Estimates, from a fitted model

# ML-estimated total thermal conductivity [W/mK]; ML-estimated incompressibility [GPa]; ML-estimated volume per atom [Å³]; ML-estimated formation energy [eV/atom]; ML-estimated melting point T_m [kelvins]
Tl3AgTe1.9Se0.1 | 0.32 27.5 29.9 -0.26 772
Na3Al2Sb3Se9 | 0.64 23.3 27.1 -0.78 849
Cmcm CuBiSBr2 | 0.72 34.2 24.6 -0.55 761
Mg0.8Ca0.2SiN2Yb0.02O0.03 | 9 167 11.13 -1.44 2018
Pb0.3Sn0.7S | 0.59 37.6 24.8 -0.52 1044
Sc6Sb4S4O27 | 2.3 55 13.58 -2.40 1219
Sc0.7Al1.3O3 | 11 200 9.90 -3.63 2247
Rb2Re0.2Tc0.8NO2F5 | 0.77 15.8 17.56 -2.08 548
Nb3.71Si0.29 | 14 184 17.70 -0.12 2229
Pr2Br5 | 0.55 26.2 31.3 -2.17 998
KAsS2 | 1.5 15.2 27.6 -0.73 690
SmEuO3 | 3.7 143 14.67 -3.64 2468
P-3m1 Li3LaP2 | 3.0 54 17.90 -1.14 1573
TeCoSb | 5.4 99 20.6 -0.26 1258
BaNi2S3 | 1.6 50 20.2 -1.11 1467
Ti0.9566Ge0.0503S2 | 4.5 45.6 19.25 -1.40 1399
KBa2Mg8Sb7 | 1.6 32.5 30.6 -0.72 1343
ordered Li0.5Na0.5GaSe2 | 2.2 35.7 24.3 -1.04 1021
F-43m Zr0.37Ti0.63CoSb | 14 133 17.57 -0.70 1751
Im-3 LaNi4P12 | 8 136 14.98 -0.53 1402
P4/nmm CaBiPbS3F | 1.0 49.5 23.1 -1.42 1198
CsFe2Br5 | 0.76 15.0 30.5 -1.15 805
AgF3ORb | 1.1 21.0 17.48 -1.52 587
RbP5S8 | 1.5 15.1 24.3 -0.42 631